| formula | method | interface energy per unit area [J/m²] |
|---|---|---|
| ScB$_2$ on an InGaAs$_2$ (110) substrate | ML-DFT-r2SCAN | 1.00 |
| WB on an AlAs (001) substrate | ML-DFT-r2SCAN | 2.07 |
| Nb$_2$Se$_3$ on a 4H-SiC (0001) substrate | ML-DFT-r2SCAN | 2.09 |
| YAu on a Ga$_2$AsP (001) substrate | ML-DFT-r2SCAN | -0.53 |